# Properties predicted by machine learning for possibly hypothetical materials

Calculations on CaGe2(LuO3)2 (R-3) with ML-HSE yield a static εr of 10.
With ML-r²SCAN, we obtain for Be3(PO4)2·2H2O (C2/c, #15) a static εr of 5.1.
With ML-r2SCAN+U and HSE06, we obtain for CrFeLaO6Sr (P1, #1) a static εr of 40.
With ML-r2SCANh, we obtain for MoO6Sr3 (Pnma, #62) a static εr of 19.
Calculations on cadmium metaphosphate (I4_1, #80) with ML-r²SCAN yield a static εr of 6.3.
Calculations on CuNi7O28P8 (Cm, #8) with ML-r2SCAN+U and HSE06 yield a static εr of 8.
Calculations on LaNbMoO6 (P3121) with ML-r2SCANh yield a static εr of 30.
With ML-r²SCAN, we obtain for IrSbP (P21/c) a static εr of 25.
With ML-r2SCAN and r2SCAN+rVV10, we obtain for Ba4Bi4Se5Te5 (Ima2, #46) a static εr of 50.
Calculations on Ba4Er7K7Mo3S21 (C2, #5) with ML-r²SCAN yield a static εr of 14.
Calculations on NiO6Se2Sr (P2_1/c, #14) with ML-r²SCAN yield a static εr of 9.
Calculations on BaSrB4O8 (Aem2) with ML-r²SCAN yield a static εr of 8.
With ML-r2SCAN+U and HSE06, we obtain for Ba2O6ScV (Fm-3m, #225) a static εr of 99.
Calculations on ordered ZnCl1.5Br1.5 (Pnma, #62) with ML-r2SCANh yield a static εr of 5.8.
Calculations on CaB2O4 (Pbcn) with ML-r²SCAN yield a static εr of 7.
Calculations on Ba4IrLiO12W2 (P4/mmm, #123) with ML-r2SCAN+U yield a static εr of 27.
With ML-r2SCAN+U and HSE06, we obtain for CuFeO3Sr (P4/nmm, #129) a static εr of 16.
With ML-r²SCAN, we obtain for Fe3O13TaTi3 (R3, #146) a static εr of 44.
Calculations on C11H6Cl2FN (P-1, #2) with ML-r2SCAN+rVV10 and HSE06 yield a static εr of 3.8.
Calculations on B2BaO13S3 (Pnma, #62) with ML-r2SCAN, with HSE06's ε∞ yield a static εr of 5.8.
Calculations on Eu2Mg2O9Zr2 (P2/m, #10) with ML-r2SCAN and HSE06 yield a static εr of 20.
Calculations on AlH4O8Sc3 (P-3m1, #164) with ML-r²SCAN yield a static εr of 12.
Calculations on O8Rb2Si3 (R32, #155) with ML-r2SCAN0 yield a static εr of 5.4.
Calculations on As2Pt3S8 (P-3m1, #164) with ML-r2SCAN and r2SCAN+rVV10 yield a static εr of 7.
With ML-r2SCAN and HSE06, we obtain for Li5Hf2Mg3Ti3F28 (P312) a static εr of 7.
With ML-r²SCAN, we obtain for Ge3Se4 (P3, #143) a static εr of 13.
Calculations on Fe5Ag6S3O13F12 (P-3) with ML-r2SCAN+U and HSE06 yield a static εr of 10.
With ML-r2SCAN and r2SCAN+rVV10, we obtain for CsSe2Y (R-3m, #166) a static εr of 11.
With ML-r2SCAN+U and HSE06, we obtain for Mn2MoO6Ta (R3, #146) a static εr of 23.
With ML-HSEsol, we obtain for BiRbS2 (P-1, #2) a static εr of 21.
Calculations on CdClH (Cmc2_1, #36) with ML-r²SCAN yield a static εr of 10.
With ML-r2SCAN+D4, we obtain for H6Hf4N2O3 (Cm, #8) a static εr of 16.